Estimates, from a fitted model

For each compound: ML-estimated volume per atom [Å^3]; ML-estimated Young modulus [GPa]; ML-estimated formation enthalpy [eV/atom]; ML-estimated coefficient of linear thermal expansion [ppm/°C]
Tm2SnSe5 24.0 76 -1.43 13.2
BiC2H7O5S 10.71 28 -0.77 25.8
Sr2InFe3Se8 24.9 46 -0.97 13.6
VHC7ClO5F2 13.55 20 -0.88 22.4
C12H20Cl8N2Zn3F2 [P-1, #2] 12.76 14 -0.47 27.0
HS3O8 [C2/m, #12] 13.58 22 -1.17 28.7
Sr3LiOsO6 13.61 130 -2.50 12.6
Sr2LaSbO6 14.91 150 -2.96 9.0
Rb11Gd3Si6H2O23 16.85 63 -2.78 17.3
Nd3FeN 23.0 77 -0.62 10.3
KAlF6 13.46 39 -2.87 25.3
Cs3MgPTiO7 16.94 77 -2.74 16.1
NbCu2 13.66 200 -0.03 11.4
TbGeHCo 14.37 150 -0.68 12.3
AlCuF6K 12.91 77 -3.08 14.5
Yb5Ag2B3O13 11.59 140 -2.96 7.6
Si11Ru2 15.28 210 -0.20 8.3
Ca0.06Eu0.94H2 14.15 64 -0.69 20.3
Hf4CdH6S4O2 13.40 100 -1.39 11.3
KDy2Ag3Te5 [Cmcm, #63] 29.7 46 -0.97 17.2
NaMnRb3N3O 20.0 35 -0.62 25.8
K7S2Br3 [I4/mmm, #139] 35.0 23 -1.61 32.8
NaDyMn2Cr2S10 19.69 68 -1.08 13.4
TbCe4Nb3Bi2Sb3 27.1 90 -0.84 11.8